BaGeO<sub>3</sub>/BaTiO<sub>3</sub> heterostructure, strained to PrScO<sub>3</sub> (001) | an ML model of a dielectric-dependent hybrid + spin-orbit coupling (remark: this method failed a lab check) | electron barrier from the first layer into the second layer 1.45 eV
β-Al1.5In0.5O3/β-Ga2O3 on β-Ga2O3(010) | an ML model of a dielectric-dependent hybrid + spin-orbit coupling (remark: this method failed a lab check) | electron barrier from the first layer into the second layer -0.81 eV
CaZr0.5Ge0.5O3/SrHfO3 on SrTiO3(001) | an ML model of a dielectric-dependent hybrid + spin-orbit coupling (remark: this method failed a lab check) | electron barrier from the first layer into the second layer -0.19 eV
YInO<sub>3</sub>/SrZrO<sub>3</sub> heterostructure, strained to AgTaO<sub>3</sub> (001) | an ML model of a dielectric-dependent hybrid + spin-orbit coupling (remark: this method failed a lab check) | electron barrier from the first layer into the second layer 0.29 eV